* orthorhombic Ti6Ru5Ir (Immm): ML-r2SCAN meta-GGA optical dielectric constant (real part, 633 nm) 22.5
* rhombohedral Na3Li3CdF8 (R-3m): ML-r²SCAN shifted to the HSE06 gap direct optical absorption onset E_onset at 1 μm⁻¹ 7.77 eV
* BaGaSiH (P3m1): ML-r2SCAN meta-GGA phonon contribution to the Helmholtz free energy (T = 100 K) 66.4 meV atom⁻¹
* monoclinic Ba6Ta4ZnCoO18 (Cm), T = 300 K: ML-r²SCAN+U lattice thermal conductivity at a grain size of 100 nm 2.57 W/(m K)